Machine-learning estimates, not calculations

Task: estimate the ML-estimated hybrid DFT (HSE06) result for a K–Se defect pair (K_In–Se_P) in zinc-blende InP (space group F-43m).
Answer: binding energy (positive if they attract) (Fermi level at the conduction band's bottom) 0.95 eV

Task: estimate the ML-predicted hybrid DFT (HSE06) result for a N–O defect pair (N_Sb–O_i) in zinc-blende GaSb.
Answer: binding energy (positive if they attract) (between neutral defects) 0.62 eV

Task: estimate the ML-hybrid DFT (HSE06) result for a W–vacancy defect pair (W_Ga–V_Ga) in monoclinic Ga2O3.
Answer: binding energy (positive if they attract) (W_Ga(+2) + v_Ga(-3) → W_Ga–v_Ga(-1)) 2.77 eV

Task: estimate the surrogate hybrid DFT (HSE06) result for Se on S's site next to interstitial Na in 2H-WS2 (space group P63/mmc).
Answer: binding energy (positive if they attract) (Fermi level at the conduction band's bottom) -0.08 eV

Q: What does estimated hybrid DFT (HSE06) give for a Se–Fe defect pair (Se_C–Fe_i) in C (space group Fd-3m)?
A: The binding energy (positive if they attract) (Se_C(0) + Fe_i(-1) → Se_C–Fe_i(-1)) is 2.34 eV.

Q: What does ML-estimated hybrid DFT (HSE06) give for B on Ti's site next to Mg on Ti's site in anatase TiO2 (space group I41/amd)?
A: The binding energy (positive if they attract) (B_Ti(-1) + Mg_Ti(0) → B_Ti–Mg_Ti(-1)) is 0.89 eV.

Q: What does ML-predicted hybrid DFT (HSE06) give for Ga on Si's site next to S on Si's site in 4H-SiC (space group P63mc)?
A: The binding energy (positive if they attract) (Fermi level at the valence band's top) is 0.82 eV.

Task: estimate the ML-estimated hybrid DFT (HSE06) result for a Si–Zn defect pair (Si_O–Zn_In) in bixbyite In2O3 (space group Ia-3).
Answer: binding energy (positive if they attract) (Si_O(+4) + Zn_In(-1) → Si_O–Zn_In(+3)) 3.08 eV